| Formula | Space group | Case | Functional | Remark | Result |
|---|---|---|---|---|---|
| CuAu(101) in contact with LaOCl(001) | - | - | ML-r2SCAN+rVV10 with HSE06 band edges | - | electron barrier 2.08 eV |
| tetragonal Ba2HfS4(110) covered by cubic Ag(100) | - | - | ML-r2SCAN+rVV10 | this method failed a lab check | work of separation 0.89 J/m² |
| HgInS2 | P-421m, No. 113 | - | ML-hybrid DFT (HSE06) | - | predicted band gap 1.29 eV |
| YF3 | Pnma, No. 62 | Tb_Y | an ML model of the study of a defect (r2SCAN, against HSE06's band edges) | further charges may be stable | defect's formation energy in mid-gap, under the growth that favours it 0.01 eV |
| TiNi3 | P-3m1 | - | ML-DFT (r2SCAN) | - | shear modulus 97 GPa |
| CaTl2Hg4Ge | Pbcn | - | ML-DFT (r2SCAN) | - | predicted band gap 0.00 eV |
| K2MgNP2 | P-4m2, No. 115 | - | ML-DFT (r2SCAN) | - | shear modulus 18.2 GPa |
| Ca3FeTa2O9 | C2/m, No. 12 | - | ML-r2SCAN+U | without LO-TO splitting | highest zone-center phonon 849 cm⁻¹ |
| HoZn2GaS4 | I-42m | (102) surface | an ML model of the study of adsorption in HSE06+D4 (starting from r2SCAN's structures) | - | adsorption energy of S by HSE06+D4 -0.52 eV |
| MoSeO4 | Cc | - | ML-DFT (r2SCAN) | without LO-TO splitting | highest zone-center phonon 899 cm⁻¹ |
| Ba3La6HfTe8S12 | P-1 | (001) surface, from the bulk band edges | ML-r2SCAN+rVV10 | - | ionization energy 5.29 eV |
| Y3Mo on amorphous SiO2 | - | - | ML-DFT (r2SCAN) | a learned potential made the glass; this method failed a lab check | effective work function 3.17 eV |
| Mn2Au2O5 | P21/m, No. 11 | - | ML-PBEsol+U | without LO-TO splitting | highest zone-center phonon 662 cm⁻¹ |
| Pb6In2Al3IrO15 | P-6m2 | - | ML-DFT (r2SCAN) | - | formation energy -1.86 eV per atom |
| RbCoO4 | P21/c, No. 14 | - | ML-DFT (r2SCAN) | - | electron effective mass 15.0 electron masses |
| MgTb2Te4 | Fd-3m | - | ML-hybrid DFT (HSE06) | 4f levels left out | predicted band gap 1.33 eV |
| amorphous Sb29Te11S60 | - | - | ML-r2SCAN+D3 | a learned potential made the glass | predicted gap without tail states 1.37 eV |
| junction between SrSnO3 and LaxBi1−xLuO3 (x = 0.5) on SrHf0.25Ti0.75O3(001) | - | - | an ML model of a dielectric-dependent hybrid with spin–orbit coupling | this method failed a lab check | electron barrier from the first layer into the second 1.20 eV |
| Ca2TlGaO6 | P21/c, No. 14 | - | ML-DFT (r2SCAN) | without LO-TO splitting | highest zone-center phonon 659 cm⁻¹ |
| amorphous B0.9Al0.1O1.5 on Si | - | - | ML-r2SCAN with hybrid band edges | a learned potential made the glass; this method failed a lab check | electron barrier 3.53 eV |
| a-ZrO2 covered by Ga3Tl | - | - | ML-DFT (r2SCAN) | a learned potential made the glass; this method failed a lab check | effective work function 3.94 eV |
| Sr7CoCu16PdRh3O30 | Pmm2, No. 25 | - | ML-r2SCAN+U, with HSE06's ε∞ | - | static dielectric constant 12.2 |
| Pd3Sn deposited on AlP(110) | - | - | ML-r2SCAN with HSE06 band edges | this method failed a lab check | electron barrier 0.82 eV |
| Fe11Na2Al3 | Pm-3m | - | ML-DFT (r2SCAN) | - | predicted band gap 0.00 eV |
| cubic LiCl(100) covered by cubic BN(110) | - | - | ML-r2SCAN+rVV10 | this method failed a lab check | work of separation 0.29 J/m² |
| amorphous 87.6SrO–12.4Ta2O5 (mol%) | - | - | ML-r2SCAN+rVV10 | a learned potential made the glass | density 5.37 g/cm³ |
| Ta4H3 | I-43d, No. 220 | - | ML-DFT (r2SCAN) | - | predicted band gap 0.00 eV |
| KY6Pu2NiO14 | Cm | - | ML-DFT (r2SCAN) | - | formation energy -3.43 eV per atom |
| amorphous 37.7Al2O3–55.1SiO2–7.2Sc2O3 (mol%) | - | - | ML-r2SCAN with HSE06's shift | a learned potential made the glass; this method failed a lab check | predicted Tauc gap 6.18 eV |
| PbO | P4/nmm, No. 129 | (001) slab, from the bulk band edges | ML-r2SCAN+rVV10 | - | ionization energy 4.31 eV |
| Al0.375Ga0.625As0.4375P0.5625/Al0.125Ga0.875As on Al0.75Ga0.25P(001) | - | - | ML-HSE06 with spin–orbit coupling | this method failed a lab check | electron barrier from the first layer into the second 0.13 eV |
| Ni(001) on Ti-ended Ti2GaC(0001) (211 MAX structure) | - | - | ML-r2SCAN+rVV10 | this method failed a lab check | work of separation 5.56 J/m² |